Surrogate-model predictions

ML-estimated r2SCAN+rVV10 gives InI(001) covered by Cu6Sn5(001) (remark: this method failed a lab check: work of separation) a work of separation of 0.69 J/m².

ML-estimated r2SCAN+rVV10 predicts that As2Te3(001) covered by AlP(100) has a work of separation of 1.1 J/m².

ML-estimated r2SCAN+rVV10 predicts that Sr2Si(100) covered by ZrTe(10-11) (remark: this method failed a lab check: work of separation) has a work of separation of 1.09 J/m².

ML-estimated r2SCAN+rVV10 gives NiAl(110) on HfSi(111) (FeB structure) (remark: this method has passed no lab check, and failed one on pairs that react) a work of separation of 2.85 J/m².

ML-estimated r2SCAN+rVV10 gives Ta(110) bonded to CrB-structured NbB(111) (remark: this method has passed no lab check, and failed one on pairs that react) a work of separation of 5.05 J/m².

ML-estimated r2SCAN+rVV10 gives YSF(0001) covered by BaS3(101) a work of separation of 0.81 J/m².

ML-estimated r2SCAN+rVV10 gives Co2AlSi2(11-20) covered by Cu15Si4(110) a work of separation of 3.12 J/m².

ML-estimated r2SCAN+rVV10 gives Fm-3m LiF(100) on C2/m PaOBr3(10-1) a work of separation of 0.15 J/m².

ML-estimated r2SCAN+rVV10 predicts that Ni2Ge(100) covered by Hf5Ge3(0001) has a work of separation of 3.83 J/m².

ML-estimated r2SCAN+rVV10 predicts that Mo2N(001) covered by ScAs(100) has a work of separation of 2.03 J/m².

ML-estimated r2SCAN+rVV10 gives WSe2(0001) covered by DyH2(111) (remark: this method failed a lab check: work of separation) a work of separation of 0.63 J/m².

ML-estimated r2SCAN+rVV10 gives orthorhombic SrZrO3(010) covered by tetragonal YSi2(001) (remark: this method failed a lab check: work of separation) a work of separation of 1.35 J/m².